Every entry in this file is a machine-learned estimate of what the listed functional would return, not a calculated or measured result. Some random noise has been added.

For an Au_{Hf}-Si_{O} pair in ordered Hf0.5Zr0.5O2 (#7, long-range-ordered alloy), we find the ML-predicted HSE06 E_bind (neutral pair from neutral constituents, positive = bound) to be 3.9 eV.
We consider a single Ru interstitial at the SiGe(110) face beneath a layer of VCoSi (remark: an idealized interface), for which the ML-predicted r2SCAN segregation energy (negative when the best interface site is more stable than a site inside the semiconductor) is -2.60 eV.
ML-predicted HSE06 puts the E$_{bind}$ for neutral defects (positive = bound) for the complex formed by an interstitial Cu atom and a substitutional Cl impurity at the O site in C-type Y$_{2}$O$_{3}$ at 0.00 eV.
Method: ML-predicted r2SCAN; property: solute segregation energy (energy with the dopant at its preferred interface site less that with it in the semiconductor); structure: P at a site normally held by Ge at the junction of Os (hcp) and Ge(111) (remark: an idealized interface); value: -1.50 eV.
The relaxed separation work (lower of the values for leaving the impurity on the film or on the substrate) that ML-predicted r2SCAN assigns to the In(101)/polar orthorhombic hafnia-structured HfO2(100) junction incorporating 4.0 atoms of O per square nanometre (remark: not checked against measurements) is about 1.2 J m⁻².
The table lists the ML-predicted r²SCAN+rVV10 interfacial work of separation (both surfaces relaxed, impurity retained by the one that binds it more strongly) for the In(101)/HfSi(111) stack with H at a dose of 5.2e14 cm^-2 between the layers (remark: this method has passed no lab check, and failed one on pairs that react) as 1.1 J m⁻².
Within ML-predicted r2SCAN, the solute segregation energy (energy with the dopant at its preferred interface site less that with it in the semiconductor) for Mn at an interstitial site where Al0.6Nd0.4O1.5 meets Si(100) (remark: an idealized interface; a learned potential made the glass) comes to 0.2 eV.
The Eb (energy cost of separating the pair) for neutral defects that ML-predicted HSE06 assigns to the Ta_i–Mn_Sc complex in cubic O3Sc2 (Ia-3, No. 206) is 3.70 eV.
In this work, the dopant segregation energy for a single Mo interstitial at the interface of Si(110) with an overlayer of Hf (hcp) (remark: an idealized interface) at the ML-predicted r2SCAN level is -2.30 eV.
The energy of segregation (dopant at the optimal interface site minus dopant in the semiconductor) obtained with ML-predicted r2SCAN for an interface between NiB and Si(110) containing an interstitial Zn atom (remark: an idealized interface) is -1.8 eV.
Method: ML-predicted r2SCAN; property: interfacial dopant segregation energy; structure: a single Ag interstitial at the interface that Si(111) forms with Mo (bcc) (remark: an idealized interface); value: about -1.7 eV.
As for a film of Au(111) on Nb-terminated NbB2(0001) with S at 1/2 monolayer coverage at the interface (remark: this method has passed no lab check, and failed one on pairs that react), the work of separation (relaxed separated slabs minus the joined interface, per unit area, with the impurity on its preferred side) with ML-predicted r²SCAN+rVV10 comes out at about 1.3 J m⁻².
Result for the ScSi/SiGe(110) heterointerface hosting one Ta atom in an interstitial position (remark: an idealized interface), ML-predicted r2SCAN level, energy of segregation (dopant at the optimal interface site minus dopant in the semiconductor): -1.8 eV.
The entry for a complex of an interstitial vanadium atom and an interstitial copper atom in alpha-aluminium oxide (R-3c) records the ML-predicted HSE06 association energy (neutral pair from neutral constituents, positive if bound) as about -0.1 eV.
In the ML-predicted HSE06 description of a defect pair of a substitutional Ca impurity and a Ta interstitial defect in diamond-cubic germanium, the Eb (neutral defects, > 0 is attractive) is 1.89 eV.
[ML-predicted HSE06] The Eb (positive means attraction) for neutral pair from neutral constituents for Co on Ti's site next to interstitial Li in anatase TiO2 (I41/amd) is 3.37 eV.
The predicted binding energy (positive if they attract) (between neutral defects) for a pair made of lithium substituting for nitrogen and an interstitial fluorine atom in Si2N2O (Cmc2_1, orthorhombic), using ML-predicted HSE06, is 3.0 eV.
In the ML-predicted r²SCAN+rVV10 description of Al(111) on β-silicon nitride-structured Si3N4(10-10) with 1.1e15 atoms/cm² of F trapped beneath the film (remark: this method failed its lab check), the interfacial work of separation (both surfaces relaxed, impurity retained by the one that binds it more strongly) is 2.9 J m⁻².
